A fitted model's guesses for real and hypothetical materials (not first-principles results)

When TiB [P4/mmm] is calculated with ML-r2SCAN, the volume is 10.7 Å³ per atom.